Crystal	Symmetry	System	Functional	Result
(110) MnRh surface	Pm-3m	-	ML-RPBE	S adsorption energy (RPBE) -1.9 eV
(001) O2SZr surface	P21/m	-	an ML model of the study of adsorption in HSE06 (starting from r2SCAN+rVV10's structures)	ΔE_ads(CO) at the HSE06 level -0.1 eV
(312) Fe3MnSi8 surface	P4/mmm	-	an ML model of the study of adsorption in HSE06+D4 (starting from r2SCAN's structures)	energy of adsorption of hydrogen from D4-corrected HSE06 -0.6 eV
(110) CrMoNbO6 surface	P42nm	-	ML-RPBE	RPBE adsorption energy of CH3 0.5 eV
(10-11) Mo3STe3 surface	R-3	-	ML-RPBE	H adsorption energy (RPBE) 0.2 eV
(010) AlC2Pa2 surface	Cmcm	-	ML-RPBE	H adsorption energy (RPBE) -0.6 eV
(010) Br12Cd2Cs2Li4Mn surface	C2/c	-	an ML model of the study of adsorption in HSE06 (starting from r2SCAN's structures)	ΔE_ads(CO) at the HSE06 level -0.2 eV
(311) Li4Pd surface	C2/m	-	ML-RPBE	RPBE adsorption energy of CO -0.8 eV
(010) La4RhSe3 surface	Cmmm	-	ML-RPBE	H adsorption energy (RPBE) -0.5 eV
(110) Ba5Pt2 surface	I4/m	-	an ML model of the study of adsorption in HSE06 (starting from r2SCAN's structures)	ΔE_ads(CO) at the HSE06 level -1.1 eV
(110) MnO4Zn2 surface	Imma	-	ML-r2SCAN meta-GGA	r2SCAN E_ad(CO) -0.7 eV
CaHf2Ni9	P4/mmm	(100) surface	an ML model of the study of adsorption in HSE06+D4 (starting from r2SCAN+rVV10's structures)	energy of adsorption of sulfur from D4-corrected HSE06 -3.3 eV
(0001) Ba2Pt surface	P-3m1	-	ML-RPBE	RPBE adsorption energy of H2O -0.4 eV
Tl2AgNpS4	P2/m	(111) surface	ML-RPBE	RPBE adsorption energy of OOH 3.9 eV
LaGaFe	C2/m	(20-1) surface	ML-RPBE	C adsorption energy (RPBE) 2.1 eV
(001) Al5AuIrLa surface	Imm2	-	ML-r2SCAN meta-GGA	fluorine adsorption energy calculated with the r²SCAN functional -2.4 eV
(210) Fe2InLa2 surface	P4/mbm	-	an ML model of the study of adsorption in HSE06 (starting from r2SCAN's structures)	E_ad of H using HSE06 -0.8 eV
(001) C3La2Sc2 surface	C2/m	-	ML-RPBE	N adsorption energy (RPBE) -1.2 eV
(100) Ag4Y3Zn2 surface	Amm2	-	ML-RPBE	RPBE adsorption energy of COOH -1.8 eV
(11-20) GaSbTeZn surface	R3m	-	ML-BEEF-vdW, on RPBE's structures	ΔE_ads of H* (DFT, BEEF-vdW) 0.6 eV
(111) Ga8NSb7 surface	F-43m	-	ML-RPBE	S adsorption energy (RPBE) -0.6 eV
(121) AuNV3 surface	Imma	-	ML-RPBE	O adsorption energy (RPBE) -2.1 eV
Hg2InGaO5	P63/mmc	(11-20) surface	an ML model of the study of adsorption in HSE06 (starting from r2SCAN's structures)	E_ad of H using HSE06 -0.9 eV
(10-12) Au3Co2Mg surface	P-3m1	-	ML-RPBE	RPBE adsorption energy of OH -0.3 eV